All values below are estimates from a machine-learned model of what the named method would give, not calculations or measurements. Some random noise has been added.

For In on Ge's site next to interstitial Zr in diamond-cubic Ge (Fd-3m), the ML-DFT-HSE06 binding energy E<sub>b</sub> (positive if bound) for neutral pair from neutral constituents is about 1.5 eV.
What does ML-DFT-HSE06 give for the vacancy-dopant cluster binding energy (amount by which the neutral cluster lies below all its isolated neutral parts) of the dopant-decorated vacancy SeGe2V in Si? 3.9 eV.
The short answer is that the ML-DFT-HSE06 interstitial-to-cluster binding energy for an extra O atom between lattice sites held at a dopant-vacancy complex of composition Zn3V in diamond-cubic Ge (remark: all defects neutral) is 2.59 eV.
Using ML-DFT-HSE06, we find that the cumulative binding energy for the dopant-decorated vacancy Be2Mg2V in α-germanium (remark: all defects neutral) is 2.7 eV.
ML-DFT-HSE06 | Fe at an interstitial site attached to the dopant-decorated vacancy GaV in diamond-cubic germanium | incremental binding energy (separate cluster and interstitial minus the combined complex, all neutral) | 3.2 eV
With exchange and correlation described by ML-DFT-HSE06, the pair binding energy for neutral pair from neutral constituents (energy released on pairing) for the H<sub>Ge</sub>–Se<sub>Ge</sub> complex in Ge is about 2.3 eV.
For a beryllium–nitrogen defect pair (Be_Ge–N_Ge) in α-Ge, we find the ML-DFT-HSE06 binding energy (positive if they attract) (between neutral defects) to be 1.6 eV.
Checked the ML-DFT-HSE06 pairing energy (isolated defects minus complex) for neutral defects for interstitial Zn next to interstitial Zn in diamond cubic Si (Fd-3m) and got about 1.26 eV.
The ML-DFT-HSE06 number for the pairing energy (isolated defects minus complex) for neutral defects of the aluminum-scandium pair (Al_Si–Sc_i) in zinc-blende Si0.5Ge0.5 (modeled as an ordered alloy) is 1.8 eV.
The ML-DFT-HSE06 value of the pair binding energy (energy released on pairing) for neutral pair from neutral constituents for Ta in an interstitial position paired with Fe in an interstitial position (Taᵢ–Feᵢ) in Ge is about 2.6 eV.
